* Y2MnSb3 (space group Immm): ML-DFT-HSE06 estimated bandgap 0.00 eV
* TlFe3O3(OH)5F (space group Pmn21): ML-HSE06+D3 estimated bandgap 2.81 eV
* SrMgHfGeO6 (space group #216): ML-G0W0 with spin-orbit coupling estimated bandgap 6.55 eV
* Zn3Co3Ni4Ag2Mo3 (space group P1): ML-DFT-HSE06 estimated bandgap 0.00 eV
* IN3 (space group #140): ML-DD-RSH-CAM estimated bandgap 3.73 eV
* KNaAuSb (space group #59): ML-DFT-HSE06 estimated bandgap 1.06 eV
* AuV2SnS4 (space group I-42m): ML-DFT-HSE06 estimated bandgap 0.03 eV
* K6Rb2Sc4Bi2TeSe3 (space group P4mm): ML-DFT-HSE06 estimated bandgap 0.00 eV
* Pd2Ca (space group #63): ML-DFT-HSE06 estimated bandgap 0.00 eV
* Ba2GeSi3 (space group #62): ML-DFT-HSE06 estimated bandgap 0.96 eV
* CsSrBrCl2 (space group #123): ML-DFT-HSE06 estimated bandgap 5.96 eV
* Li2SrZrF8 (space group #82): ML-HSEsol estimated bandgap 8.81 eV